Estimates for ideal, clean interfaces

{"compound": "Bi4Se3(0001) (R-3m)/Ba3SnO(111) (Pm-3m)", "method": "ML-predicted r²SCAN+rVV10", "work of separation [J/m²]": 1.31}
{"compound": "P63/mmc AuSn(0001) on P42/mnm GeO2(100)", "method": "ML-predicted r²SCAN+rVV10", "remark": "this method failed a lab check: work of separation", "work of separation [J/m²]": 0.52}
{"compound": "titanium trialuminide (101) (I4/mmm)/diyttrium carbide (0001) (R-3m)", "method": "ML-predicted r²SCAN+rVV10", "work of separation [J/m²]": 2.45}
{"compound": "P4mm BaTiO3(110) on Pnma CaSnO3(001)", "method": "ML-predicted r²SCAN+rVV10", "work of separation [J/m²]": 2.75}
{"compound": "I4/mcm Mo5Ge3(100) on Pm-3m YZn(100)", "method": "ML-predicted r²SCAN+rVV10", "work of separation [J/m²]": 2.86}
{"compound": "Cmcm TaB(010) on P63/mmc C(0001)", "method": "ML-predicted r²SCAN+rVV10", "work of separation [J/m²]": 1.72}
{"compound": "YbIn(111) (Pm-3m)/lanthanum disilicate (001) (P21/c)", "method": "ML-predicted r²SCAN+rVV10", "remark": "this method failed a lab check: work of separation", "work of separation [J/m²]": 1.77}
{"compound": "ThGe(100) (Fm-3m)/copper tungsten sulfide (001) (I-42m)", "method": "ML-predicted r²SCAN+rVV10", "remark": "this method failed a lab check: work of separation", "work of separation [J/m²]": 0.62}
{"compound": "titanium diantimonide (101) (I4/mcm)/cadmium diphosphide (100) (Pna21)", "method": "ML-predicted r²SCAN+rVV10", "remark": "this method failed a lab check: work of separation", "work of separation [J/m²]": 0.91}
{"compound": "Cmcm CaAg(010) on P-3m1 SrZn2P2(10-11)", "method": "ML-predicted r²SCAN+rVV10", "remark": "this method failed a lab check: work of separation", "work of separation [J/m²]": 0.85}
{"compound": "LaRu2(100) (Fd-3m)/PaAs2(001) (P4/nmm)", "method": "ML-predicted r²SCAN+rVV10", "work of separation [J/m²]": 3.16}
{"compound": "P42/mnm IrO2(100) on Fd-3m La2Zr2O7(110)", "method": "ML-predicted r²SCAN+rVV10", "remark": "this method failed a lab check: work of separation", "work of separation [J/m²]": 1.48}
{"compound": "zirconium(10-11) (P63/mmc)/yttrium disilicide (001) (I41/amd)", "method": "ML-predicted r²SCAN+rVV10", "work of separation [J/m²]": 3.63}
{"compound": "Ti2AlC(0001) (P63/mmc)/Ga4GeO8(001) (C2/m)", "method": "ML-predicted r²SCAN+rVV10", "remark": "this method failed a lab check: work of separation", "work of separation [J/m²]": 4.26}
{"compound": "TmMg(100) (Pm-3m)/rubidium iodide (100) (Fm-3m)", "method": "ML-predicted r²SCAN+rVV10", "remark": "this method failed a lab check: work of separation", "work of separation [J/m²]": 0.45}
{"compound": "yttrium(0001)/Ta-terminated tantalum nitride (0001) (tungsten carbide type)", "method": "ML-predicted r²SCAN+rVV10", "remark": "this method has passed no lab check, and failed one on pairs that react", "work of separation [J/m²]": 3.53}